Surrogate-model predictions

According to ML-estimated r2SCAN+rVV10, Ba(110) deposited on W2C(101) (ζ-Fe2N structure) (remark: this method has passed no lab check, and failed one on pairs that react) has a work of separation of 2.19 J m-2. At the ML-estimated r2SCAN+rVV10 level, Fm-3m Ni(100) on Cmcm CaAg(010) shows a work of separation of 2.64 J m-2. According to ML-estimated r2SCAN+rVV10, P-3m1 Sb2Te(0001) on top of P6_3/mmc Na3As(0001) (remark: this method failed a lab check: work of separation) has a work of separation of 0.44 J m-2. At the ML-estimated r2SCAN+rVV10 level, P6_3/mcm Hf5Al3N(10-10) on top of Fm-3m NbN(100) shows a work of separation of 2.45 J m-2. At the ML-estimated r2SCAN+rVV10 level, Fm-3m TiC(100) on Fm-3m ThSe(100) shows a work of separation of 1.67 J m-2. At the ML-estimated r2SCAN+rVV10 level, Ia-3 Pr2O3(110) on top of P-4m2 InGaP2(112) [zincblende (110)] shows a work of separation of 1.45 J m-2. At the ML-estimated r2SCAN+rVV10 level, Fm-3m LaMg3(111) on top of R-3m NaLuS2(0001) (remark: this method failed a lab check: work of separation) shows a work of separation of 0.96 J m-2. At the ML-estimated r2SCAN+rVV10 level, Ca(111) deposited on MoSi2(110) (molybdenum disilicide structure) (remark: this method has passed no lab check, and failed one on pairs that react) shows a work of separation of 1.97 J m-2. According to ML-estimated r2SCAN+rVV10, P4_2/nmc ZrO2(100) on top of F-43m CuI(110) has a work of separation of 0.52 J m-2. According to ML-estimated r2SCAN+rVV10, Fm-3m TaC(100) on P6/mmm LaCu2(10-10) has a work of separation of 2.27 J m-2. At the ML-estimated r2SCAN+rVV10 level, P2_1/m HfTe3(001) on top of Fm-3m PbTe(100) (remark: this method failed a lab check: work of separation) shows a work of separation of 0.37 J m-2. According to ML-estimated r2SCAN+rVV10, Cmcm LaRh(010) on top of R-3m RbLaSe2(10-14) (remark: this method failed a lab check: work of separation) has a work of separation of 0.71 J m-2. According to ML-estimated r2SCAN+rVV10, Cmcm HfSi2(001) on top of Pm-3m BaMoO3(100) has a work of separation of 2.05 J m-2. According to ML-estimated r2SCAN+rVV10, P4_132 Ta3Al2C(100) on top of Pm-3m MgAu(100) has a work of separation of 3.25 J m-2. According to ML-estimated r2SCAN+rVV10, Pnma ZrPtGe(001) on F-43m Li2AgSb(100) (remark: this method failed a lab check: work of separation) has a work of separation of 2 J m-2. At the ML-estimated r2SCAN+rVV10 level, P42/nmc Nb4O5(101) on P-3m1 Ag2BaS2(10-11) (remark: this method failed a lab check: work of separation) shows a work of separation of 1.7 J m-2.